Properties predicted by machine learning

According to ML-r2SCAN+rVV10, Ta2B(101) on top of Ge(111), lattice match 2 (remark: this method failed a lab check) has an ideal work of separation (W_sep) of 3.22 J/m2.

According to ML-DFT (r2SCAN), the (10-1) surface of Cs8RaSr3W8O32 (space group C2/c) has a surface energy σ of 0.26 J/m2.

According to ML-DFT (r2SCAN), AlGaN2(0001) covered by ZrVSi has an interface energy of 0.45 J/m2.

At the ML-DFT (r2SCAN) level, the Na2 Se12 Ti7 (10-2) surface (space group C2/m, monoclinic) shows a work function φ of 4.37 eV.

At the ML-r2SCAN+rVV10 level, MgBr2(0001) on top of CsAuCl3(112) (remark: this method failed a lab check) shows an ideal work of separation (W_sep) of 0.15 J/m2.

According to ML-DFT (r2SCAN), Ge in the Pd matrix (T = 550 K) has a ΔG_seg (bulk → GB) of -0.61 eV.

At the ML-DFT (r2SCAN) level, Mg2 O1 Te1 (space group P4/nmm, tetragonal) (temperature: 300 K) shows a lattice contribution to thermal conductivity in the isotopically pure limit of 5.0 W/m-K.

At the ML model of a learned potential level, amorphous Ge79Mg21 oxide shows a density of 3.38 g/cm³.